Calculated results with some random noise added

## θ-Al2O3, Si in place of one Al atom
approximate HSE06 results
position of the +1/-1 level above the VBM: 6.61 eV

## 4H-SiC in P63mc, Ti on Si's site next to interstitial O
approximate HSE06 results
ε(0/-2) above the valence band maximum: 3.25 eV